Estimates, from a fitted model

# ML-estimated bulk modulus [GPa]; ML-estimated linear thermal expansion coefficient [ppm/°C]; ML-estimated thermal conductivity λ [W m⁻¹ K⁻¹]; ML-estimated shear modulus [gigapascals]
Eu₀.₉₆La₀.₀₄NiO₃ is 185 10.6 4.29 79
Ce₂Ni₇B₃ is 159 10.8 13.0 70
Ni₂W₃N is 372 7.4 12.0 153
H₈TeO₄N₂ is 18.7 27.7 1.09 9.4
Pt4C is 245 8.0 21.5 62
La2AlPd2 is 69 13.7 10.2 25.2
Ag₂Si₂O₅ is 68 9.7 1.67 25.4
La₁₀Se₁₃.₅₈S₀.₄₂O is 67 13.4 1.06 29.5
Ta₀.₉₈Nb₀.₀₂N₀.₉₂₇ is 340 5.3 61 221
FePO is 177 8.6 14.4 148
NdGdO₃ is 141 9.9 2.09 68
MoCl₄ is 17.3 23.7 3.15 9.4
P4₂nm Sr(BH₄)₂ is 25.6 24.3 3.07 12.7
Li4V3H18Se6N2O22 is 28.6 22.6 1.10 13.5
B13As2 is 157 5.3 57 174
Sn0.09Ta0.91 is 190 7.2 10.4 71